{"compound": "orthorhombic silver(III) oxide (Ag₂O₃)", "space_group": "Fdd2, #43", "system": "iridium interstitial (Irᵢ)", "method": "ML-DFT-HSE06", "remark": "further charges may be stable", "trap level Et − Ev (+1/0) [eV]": 1.5}
{"compound": "chalcopyrite magnesium germanium arsenide", "system": "tin-for-germanium substitution (Sn(Ge))", "method": "ML-DD-RSH-CAM", "remark": "further charges may be stable", "trap level Et − Ev (+1/0) [eV]": 0.0}
{"compound": "Cu3PS4", "space_group": "Pmn21", "system": "Pd on Cu's site", "method": "ML-r²SCAN with HSE06 band edges", "remark": "further charges may be stable", "trap level Et − Ev (+1/0) [eV]": 0.4}
{"compound": "Ag2InGaTe4", "space_group": "I-4", "system": "Cr on In's site", "method": "ML-r²SCAN+rVV10 with HSE06 band edges", "remark": "further charges may be stable", "trap level Et − Ev (+1/0) [eV]": 0.1}
{"compound": "AgPH3O6", "space_group": "C2/m", "system": "P on Ag's site", "method": "ML-r²SCAN+rVV10 with HSE06 band edges", "remark": "further charges may be stable", "trap level Et − Ev (+1/0) [eV]": 1.8}
{"compound": "monoclinic barium zirconium sulfide Ba₂ZrS₄", "space_group": "P2₁/m, #11", "system": "lanthanum-for-barium substitution (La(Ba))", "method": "ML-r²SCAN+rVV10 with HSE06 band edges", "remark": "further charges may be stable", "trap level Et − Ev (+1/0) [eV]": 2.9}
{"compound": "tetragonal ZnBeSi₂As₄", "space_group": "I4̄, #82", "system": "iridium-for-silicon substitution (Ir(Si))", "method": "ML-DFT-HSE06", "remark": "further charges may be stable", "trap level Et − Ev (+1/0) [eV]": 0.4}
{"compound": "tetragonal Al₂ZnGeN₄", "space_group": "I4̄2m, #121", "system": "indium-for-zinc substitution (In(Zn))", "method": "ML-DFT-HSE06", "remark": "further charges may be stable", "trap level Et − Ev (+1/0) [eV]": 4.2}
{"compound": "B3 zinc oxide", "system": "carbon-for-oxygen substitution (C(O))", "method": "ML-DFT-HSE06", "remark": "further charges may be stable", "trap level Et − Ev (+1/0) [eV]": 1.2}
{"compound": "cubic water (H₂O)", "space_group": "Fm3̄m, #225", "system": "interstitial oxygen (Oᵢ)", "method": "ML-DFT-HSE06", "remark": "further charges may be stable", "trap level Et − Ev (+1/0) [eV]": 1.5}
{"compound": "rhombohedral zinc metatitanate (ZnTiO₃)", "space_group": "R3̄, #148", "system": "calcium-for-zinc substitution (Ca(Zn))", "method": "ML-r²SCAN with HSE06 band edges", "remark": "further charges may be stable", "trap level Et − Ev (+1/0) [eV]": 0.5}
{"compound": "triclinic Mo₂CrMgCaBaO₉", "space_group": "P1̄, #2", "system": "fluorine-for-oxygen substitution (F(O))", "method": "ML-r²SCAN with HSE06 band edges", "remark": "further charges may be stable", "trap level Et − Ev (+1/0) [eV]": 1.4}
{"compound": "rhombohedral Ba₂GeO₃", "space_group": "R3̄m, #166", "system": "interstitial oxygen (Oᵢ)", "method": "ML-DFT-HSE06", "remark": "further charges may be stable", "trap level Et − Ev (+1/0) [eV]": 0.3}
{"compound": "trigonal HfLaBO₅", "space_group": "P3₁, #144", "system": "vacancy on the lanthanum sublattice (V(La))", "method": "ML-DD-RSH-CAM", "remark": "further charges may be stable", "trap level Et − Ev (+1/0) [eV]": 2.0}
{"compound": "tetragonal lanthanum sulfide La₄S₇", "space_group": "I4̄2m, #121", "system": "zirconium-for-lanthanum substitution (Zr(La))", "method": "ML-r²SCAN+rVV10 with HSE06 band edges", "remark": "further charges may be stable", "trap level Et − Ev (+1/0) [eV]": 1.2}
{"compound": "orthorhombic beryllium gallium oxide BeGa₂O₄", "space_group": "C222, #21", "system": "vacancy on the oxygen sublattice (V(O))", "method": "ML-DD-RSH-CAM", "remark": "further charges may be stable", "trap level Et − Ev (+1/0) [eV]": 4.0}